Output of a DFT surrogate for known or invented materials (not simulated directly):

Calculations on a film of Hf3Rh5 on CdZnTe2 (001) with ML-r2SCAN with HSE06 band edges (remark: this method failed a lab check) yield an electron barrier of 0.73 eV.
Calculations on a film of scandium antimonide on silicon (100) with ML-r2SCAN with HSE06 band edges (remark: this method failed a lab check) yield an electron barrier of 0.22 eV.
Calculations on ScP on InAlAs2(001) with ML-r2SCAN with HSE06 band edges (remark: this method failed a lab check) yield an electron barrier of 0.62 eV.
Calculations on a film of YNi3 on gallium nitride (10-10) with ML-r2SCAN with HSE06 band edges (remark: this method failed a lab check) yield an electron barrier of 1.18 eV.
With ML-r2SCAN with HSE06 band edges, we obtain for a film of AuGa2 on silicon (111) (remark: this method failed a lab check) an electron barrier of 0.74 eV.
Calculations on a film of HfSn on gallium phosphide (110) with ML-r2SCAN with HSE06 band edges (remark: this method failed a lab check) yield an electron barrier of 1.07 eV.
Calculations on a film of lutetium monosilicide on β-Ga2O3 (100) with ML-r2SCAN with HSE06 band edges (remark: this method failed a lab check) yield an electron barrier of 0.01 eV.
With ML-r2SCAN with HSE06 band edges, we obtain for a film of divanadium hydride on Ga2AsSb (110) (remark: this method failed a lab check) an electron barrier of 0.03 eV.
With ML-r2SCAN with HSE06 band edges, we obtain for a film of scandium antimonide on InGaAs2 (110) (remark: this method failed a lab check) an electron barrier of -0.14 eV.
With ML-r2SCAN with HSE06 band edges, we obtain for a film of Rh2Sn on AlGaAs2 (110) (remark: this method failed a lab check) an electron barrier of 0.91 eV.
Calculations on a film of lanthanum dihydride on InGaAs2 (110) with ML-r2SCAN with HSE06 band edges (remark: this method failed a lab check) yield an electron barrier of -0.24 eV.
Calculations on a film of dicobalt silicide on silicon (111) with ML-r2SCAN with HSE06 band edges (remark: this method failed a lab check) yield an electron barrier of 0.55 eV.
With ML-r2SCAN with HSE06 band edges, we obtain for ZrNi3 on O-terminated diamond(001) (remark: this method failed a lab check) an electron barrier of 3.55 eV.
Calculations on a film of α-FeSi2 on AlGaN2 (000-1) with ML-r2SCAN with HSE06 band edges (remark: this method failed a lab check) yield an electron barrier of 0.42 eV.
With ML-r2SCAN with HSE06 band edges, we obtain for a film of RuSb on germanium (100) (remark: this method failed a lab check) an electron barrier of 0.65 eV.
Calculations on VNi3 on AlN(10-10) with ML-r2SCAN with HSE06 band edges (remark: this method failed a lab check) yield an electron barrier of 2.78 eV.
With ML-r2SCAN with HSE06 band edges, we obtain for a film of Mg3La on aluminum antimonide (001) (remark: this method failed a lab check) an electron barrier of 0.60 eV.
With ML-r2SCAN with HSE06 band edges, we obtain for a film of YGa2 on 3C-SiC (110) (remark: this method failed a lab check) an electron barrier of 0.73 eV.
Calculations on a film of tantalum monoboride on β-Ga2O3 (100) with ML-r2SCAN with HSE06 band edges (remark: this method failed a lab check) yield an electron barrier of 0.26 eV.
With ML-r2SCAN with HSE06 band edges, we obtain for a film of VRh3 on diamond (110) (remark: this method failed a lab check) an electron barrier of 4.28 eV.
With ML-r2SCAN with HSE06 band edges, we obtain for a film of diiridium phosphide on α-Ga2O3 (0001) (remark: this method failed a lab check) an electron barrier of 1.36 eV.
With ML-r2SCAN with HSE06 band edges, we obtain for a film of YZn on diamond (111) (remark: this method failed a lab check) an electron barrier of 4.21 eV.
With ML-r2SCAN with HSE06 band edges, we obtain for a film of α-FeSi2 on 3C-SiC (100) (remark: this method failed a lab check) an electron barrier of 0.41 eV.
With ML-r2SCAN with HSE06 band edges, we obtain for a film of vanadium nitride on AlGaN2 (000-1) (remark: this method failed a lab check) an electron barrier of 2.19 eV.
Calculations on a film of ZrCr2 on silicon (100), with Sc segregated at the interface with ML-r2SCAN with HSE06 band edges (remark: this method failed a lab check) yield an electron barrier of 0.31 eV.
With ML-r2SCAN with HSE06 band edges, we obtain for a film of ZrIr3 on In2AsP (110) (remark: this method failed a lab check) an electron barrier of -0.07 eV.
Calculations on a film of MgIr2 on germanium (110) with ML-r2SCAN with HSE06 band edges (remark: this method failed a lab check) yield an electron barrier of 0.56 eV.
Calculations on a film of LaPd5 on diamond (110) with ML-r2SCAN with HSE06 band edges (remark: this method failed a lab check) yield an electron barrier of 4.00 eV.
With ML-r2SCAN with HSE06 band edges, we obtain for a film of gadolinium hexaboride on SiGe (100) (remark: this method failed a lab check; 4f levels left out) an electron barrier of 0.53 eV.
With ML-r2SCAN with HSE06 band edges, we obtain for LaC2 on AlGaN2(0001) (remark: this method failed a lab check) an electron barrier of 0.77 eV.
Calculations on a film of ZrGa2 on indium phosphide (100) with ML-r2SCAN with HSE06 band edges (remark: this method failed a lab check) yield an electron barrier of 0.29 eV.
Calculations on TiPdGe on 6H-SiC(0001) with ML-r2SCAN with HSE06 band edges (remark: this method failed a lab check) yield an electron barrier of 0.81 eV.